A fitted model's guesses for possibly hypothetical materials.

Q: What does ML-r2SCAN+rVV10 give for InPSSe₃ (P1) (at a temperature of 300 K)?
A: The τ_median of heat-conducting phonons is 21.3 ps.

Q: What does ML-DFT-r2SCAN give for the mercury beryllium telluride HgBeTe₂ (I-42d) (at a temperature of 300 K)?
A: The τ_median of heat-conducting phonons is 49 ps.

Q: What does ML-DFT-r2SCAN give for the actinium lead sulfide Ac₂PbS₄ (I4/mmm) (at a temperature of 300 K)?
A: The τ_median of heat-conducting phonons is 5.9 ps.

Task: estimate the ML-r2SCAN+rVV10 result for Cl₄OW (I4) (at a temperature of 300 K).
Answer: τ_median of heat-conducting phonons 4.5 ps

Task: estimate the ML-DFT-r2SCAN result for the copper platinum gallium oxide CuPtGaO₄ (Imma) (at a temperature of 300 K).
Answer: τ_median of heat-conducting phonons 19.1 ps

Task: estimate the ML-DFT-r2SCAN result for Li2ThS3 (C2/m) (at 300 K).
Answer: τ_median of heat-conducting phonons 6.2 ps

Task: estimate the ML-r2SCAN+rVV10 result for AlPS₃Zn₃ (Pm) (at a temperature of 300 K).
Answer: τ_median of heat-conducting phonons 98 ps

Task: estimate the ML-r2SCAN+U result for vanadium(III) sulfate (P2₁/c) (at a temperature of 300 K).
Answer: τ_median of heat-conducting phonons 3.63 ps

Q: What does ML-r2SCAN+rVV10 give for the lead tin sulfide PbSnS₂ (P2₁/c) (at a temperature of 300 K)?
A: The τ_median of heat-conducting phonons is 10.2 ps.

Task: estimate the ML-DFT-r2SCAN result for AgCo₃Cu₃Li₂S₁₂Si₃ (P3m1) (at a temperature of 300 K).
Answer: τ_median of heat-conducting phonons 10.9 ps

Task: estimate the ML-DFT-r2SCAN result for K₂PdS₁₂Si₅ (P4/nbm) (at a temperature of 300 K).
Answer: τ_median of heat-conducting phonons 1.79 ps

Task: estimate the ML-r2SCAN+U result for Ge₂Mn₃O₁₃P₂Zn (R3) (at a temperature of 300 K).
Answer: τ_median of heat-conducting phonons 6.9 ps

Q: What does ML-r2SCAN+U give for Ba₃Lu₃O₂₁Ta₅Ti (P2₁/m) (at a temperature of 300 K)?
A: The τ_median of heat-conducting phonons is 10.5 ps.

Task: estimate the ML-r2SCAN+rVV10 result for C9H16O5 (P21) (at 300 K).
Answer: τ_median of heat-conducting phonons 4.5 ps

Task: estimate the ML-DFT-r2SCAN result for CEu₂F₂N₂ (C2/m) (at a temperature of 300 K).
Answer: τ_median of heat-conducting phonons 10.3 ps

Task: estimate the ML-DFT-r2SCAN result for BrHN₂Sr₄ (R-3m) (at a temperature of 300 K).
Answer: τ_median of heat-conducting phonons 7.9 ps

Q: What does ML-DFT-r2SCAN give for the strontium molybdenum oxide Sr₃MoO₆ (R-3) (at a temperature of 300 K)?
A: The τ_median of heat-conducting phonons is 20.5 ps.

Task: estimate the ML-r2SCAN+rVV10 result for the calcium lead sulfide Ca₂PbS₃ (P-3m1) (at a temperature of 300 K).
Answer: τ_median of heat-conducting phonons 5.4 ps

Task: estimate the ML-DFT-r2SCAN result for B₂O₆SrZr (P1) (at a temperature of 300 K).
Answer: τ_median of heat-conducting phonons 6.0 ps

Q: What does ML-DFT-r2SCAN give for CrO₆RaTe (C2) (at a temperature of 300 K)?
A: The τ_median of heat-conducting phonons is 8.4 ps.

Q: What does ML-r2SCAN+rVV10 give for the magnesium cadmium sulfide Mg₂CdS₃ (Cc) (at a temperature of 300 K)?
A: The τ_median of heat-conducting phonons is 53 ps.

Task: estimate the ML-DFT-r2SCAN result for C₁₂H₁₃N₅O₂ (P-1) (at a temperature of 300 K).
Answer: τ_median of heat-conducting phonons 4.5 ps

Task: estimate the ML-r2SCAN+rVV10 result for CdGaSSb (P2₁) (at a temperature of 300 K).
Answer: τ_median of heat-conducting phonons 77 ps

Task: estimate the ML-r2SCAN+U result for NiNb2Te2O10 (P-1) (at 300 K).
Answer: τ_median of heat-conducting phonons 8.0 ps

Task: estimate the ML-r2SCAN+U result for the strontium copper zirconium oxide SrCu₃Zr₄O₁₂ (Im-3) (at a temperature of 300 K).
Answer: τ_median of heat-conducting phonons 6.8 ps

Q: What does ML-r2SCAN+rVV10 give for spinel MgSc₂Te₄ (at a temperature of 300 K)?
A: The τ_median of heat-conducting phonons is 45 ps.

Task: estimate the ML-DFT-r2SCAN result for AsLiO₆W (P4₂nm) (at a temperature of 300 K).
Answer: τ_median of heat-conducting phonons 9.6 ps

Q: What does ML-DFT-r2SCAN give for K2MgH4 (I4/mmm) (at 300 K)?
A: The τ_median of heat-conducting phonons is 17.7 ps.

Task: estimate the ML-DFT-r2SCAN result for AsCaPSn (I2₁2₁2₁) (at a temperature of 300 K).
Answer: τ_median of heat-conducting phonons 5.7 ps

Q: What does ML-r2SCAN+U+rVV10 give for Rb2GeCl6 (Fm-3m) (at 300 K)?
A: The τ_median of heat-conducting phonons is 4.7 ps.

Task: estimate the ML-r2SCAN+rVV10 result for Al₁₂Hg₂S₃Sb₁₂Zn (P-1) (at a temperature of 300 K).
Answer: τ_median of heat-conducting phonons 22.7 ps